a Zr3Hf/a-ZrO2 stack, with 7 interfacial O atoms per nm² was studied in ML-r2SCAN (remark: a learned potential made the glass), where its unrelaxed work of separation equals 3.26 J/m2.

Within ML-r2SCAN, a largely disordered La3Ta/a-ZrO2 stack, with 2 interfacial O atoms per nm² (remark: a learned potential made the glass) is found to have an unrelaxed work of separation of 4.44 J/m2.

a crystalline MoTaC2/a-Al2O3 stack was studied in ML-r2SCAN (remark: a learned potential made the glass), where its unrelaxed work of separation equals 1.16 J/m2.

a crystalline Sn3Mo/a-HfSiO4 stack, with 4.5 interfacial O atoms per nm² was studied in ML-r2SCAN (remark: a learned potential made the glass), where its unrelaxed work of separation equals 1.21 J/m2.